# Values estimated by a neural network for possibly hypothetical materials

formula	symmetry	system	functional	remark	result
Cu4Co3AgO12	Im-3	-	ML-r2SCAN	-	ΔH_f -0.75 eV per atom
Bi2CdF8	Ama2	-	ML-r2SCAN+rVV10	-	hole effective mass 3.5 mₑ
BVO	I41/amd	Cl substituting for O (Cl_O), at the allowed chemical potentials that minimize its formation energy	ML-r2SCAN with HSE06 band edges	further charges may be stable	ΔH_f (E_F = E_VBM + E_g/2) 1.27 eV
SiGe–a-Ti0.7La0.3O1.13N0.48 interface	-	-	ML-r2SCAN with hybrid band edges	a learned potential made the glass; this method failed a lab check	CBM of the insulator relative to the semiconductor 0.72 eV